Output of a DFT surrogate

ML-r2SCAN run on Sc9ZrAl2 in P4/mmm finished: compression modulus = 64 GPa